# ML estimates for known or invented materials

FrRu₂O₈ [R3̄m], (011̄8)-oriented surface by ML-RPBE -> adsorption energy of OH by RPBE 1.5 eV
monoclinic Ba$_{6}$SbP$_{2}$I$_{3}$ [C2/m] by ML-r²SCAN+rVV10 -> electron effective mass 0.5 electron masses
Li7GaNb2O10 [P2/c], (010) surface by ML-r2SCAN -> ionization energy 6.2 eV
hexagonal LaGaAl$_{4}$ [P6/mmm], (10$\bar{1}$1) slab by ML-r2SCAN -> work function 3.9 eV